Machine-learning estimates, not calculations

| Formula | Method | Work of separation [J/m²] |
|---|---|---|
| Ia-3 La2O3(110) on I4mm BaSrTi2O6(100) [perovskite (110)] | surrogate r2SCAN+rVV10 | 1.42 |